compound & symmetry & case & theory & remark & result \\
\hline
trigonal K3NO9Ta2 & P-3m1 & - & ML-DFT (r2SCAN) & - & predicted band gap 1.70 eV \\
Ca0.5Pb0.5Zr0.25Ti0.75O3/SrSnO3 heterojunction (substrate: SrTiO3(001)) & - & - & an ML model of a dielectric-dependent hybrid + SOC & this method failed a lab check & electron barrier from the first layer into the second 0.24 eV \\
orthorhombic B3BeNaO6 & Pna21 & (010) facet & ML-DFT (r2SCAN) & - & ionization energy 6.59 eV \\
MgZn7O8 & P3m1 & Al on Zn's site & ML-DD-RSH-CAM & further charges may be stable & transition level above valence band (+1/0) 4.34 eV \\